# Learned estimates of DFT results for possibly hypothetical materials (not first-principles results)

We ran ML-r2SCAN+rVV10 on the (10-1) face of triclinic P<sub>2</sub>OS<sub>2</sub> (P-1) and found that its ionization potential (IP) is 6.1 eV.

When the (01-1) face of triclinic ordered Mg<sub>0.2</sub>Zn<sub>0.4</sub>Hg<sub>0.4</sub>Te (P1) is calculated with ML-r2SCAN, the surface energy is 0.2 J m-2.

When the (31-1) face of monoclinic In<sub>3</sub>AgY<sub>3</sub> (C2/m) is calculated with ML-r2SCAN, the surface energy is 1.0 J m-2.

When Si hopping between interstitial positions in rhombohedral Co<sub>5</sub>Fe<sub>2</sub>Si (R-3m) (path: the easiest) is calculated with ML-r2SCAN on a learned potential's paths, the diffusion barrier is 1.1 eV.

When the (001) face of orthorhombic La<sub>2</sub>Ge (Pnma) is calculated with ML-r2SCAN+rVV10, the surface energy is 1.0 J m-2.

We ran ML-r2SCAN+rVV10 on a film of Ir(001) on NiSi(210) (MnP type) (remark: this method failed a lab check) and found that its interfacial work of separation is 4.7 J m-2.

When Fe<sub>K</sub> in cubic caesium potassium antimonide (in the growth limit that most favours this defect) is calculated with ML-r2SCAN+rVV10 with HSE06 band edges (remark: further charges may be stable), the midgap formation energy is 2.4 eV.

When a dilute Sn solute in Co (P63/mmc) is calculated with ML-r2SCAN, the heat of solution with respect to the pure elemental solute is 0.7 eV.

When the interface of Ga<sub>0.4375</sub>Al<sub>0.5625</sub>P with Ga<sub>0.0625</sub>In<sub>0.9375</sub>P, coherently strained to (001)-oriented In<sub>0.125</sub>Al<sub>0.8125</sub>Ga<sub>0.0625</sub>As<sub>0.0625</sub>P<sub>0.9375</sub> is calculated with ML-HSE06 with spin–orbit coupling (remark: this method failed a lab check), the conduction-band offset (In<sub>0.9375</sub>Ga<sub>0.0625</sub>P minus Al<sub>0.5625</sub>Ga<sub>0.4375</sub>P) is -0.1 eV.

When trigonal Ca<sub>6</sub>Cs<sub>2</sub>Te<sub>7</sub> (P-31m) is calculated with ML-r2SCAN+rVV10 (remark: without LO-TO splitting), the highest optical phonon frequency at Γ is 223 1/cm.

We ran ML-r2SCAN on cubic calcium monouranate (Fd-3m) and found that its CBM effective mass is 9 m0.

When glassy Nb<sub>0.54</sub>La<sub>0.38</sub>Hf<sub>0.08</sub>O<sub>x</sub> is calculated with ML-r2SCAN+rVV10 (remark: a learned potential made the glass), the density is 5.6 g/cc.

We ran ML-r2SCAN on orthorhombic ordered Sr<sub>0.5</sub>Ca<sub>1.5</sub>Sn (Pmc2<sub>1</sub>) (remark: without LO-TO splitting) and found that its highest optical phonon frequency at Γ is 199 1/cm.

We ran ML-r2SCAN+rVV10 on triclinic MoZnMgSeO<sub>8</sub> (P1) and found that its heat of formation is -1.8 eV/atom.

We ran ML-r2SCAN on a neutral Ti vacancy in Ca7TiN6 (Ibam) (Ti-rich) and found that its ΔE<sub>f</sub> is 8.9 eV.

When Zr/Rh site exchange in orthorhombic RhZrHf (Cmcm) (charge: 0) is calculated with ML-r2SCAN, the formation energy of a close antisite pair is 1.8 eV.

When monoclinic VNbO<sub>5</sub> (Cc) is calculated with ML-r2SCAN, the static dielectric constant is 28.

We ran ML-r2SCAN on trigonal In<sub>2</sub>Al<sub>2</sub>Pd<sub>4</sub>Ba<sub>3</sub> (P-3m1) and found that its plasma energy ħω_p is 3.9 eV.

When glassy Zr<sub>0.66</sub>Sc<sub>0.34</sub>O<sub>x</sub> is calculated with ML-r2SCAN+rVV10 (remark: a learned potential made the glass), the density is 5.0 g/cc.

When Pd(111) on WSi-ended W5Si3(110) (W5Si3 structure) is calculated with ML-r2SCAN+rVV10 (remark: this method failed a lab check), the interfacial work of separation is 4.9 J m-2.

We ran ML-r2SCAN on triclinic BaHSi<sub>2</sub>B<sub>2</sub>O<sub>8</sub>F (P1) and found that its CBM effective mass is 0.5 m0.

We ran ML-r2SCAN on hexagonal Sr<sub>3</sub>SO<sub>2</sub> (P6<sub>3</sub>/mmc) and found that its shear modulus μ is 42 GPa.

We ran ML-r2SCAN on Vac<sub>Zr</sub><sup>0</sup> in hexagonal Zr<sub>24</sub>Te<sub>2</sub>Se (P-6m2) (in the zirconium-rich limit) and found that its ΔE<sub>f</sub> is 1.2 eV.

When the AuSb<sub>2</sub>/AlGaN<sub>2</sub>(10-10) metal-semiconductor junction is calculated with ML-r2SCAN with HSE06 band edges (remark: this method failed a lab check), the Schottky barrier to the conduction band is 1.8 eV.